Surrogate-model predictions

We ran ML-r2SCAN on the -1 state of N atom at an interstitial site in Ga2O3 [C2/m] (β-phase) and found that its hopping barrier for long-range diffusion is 1.31 eV.

We ran estimated HSE06 on the -2 state of the C_O–V_O complex in GeO2 [P3121] (α-quartz) and found that its activation energy for migration is 3.54 eV.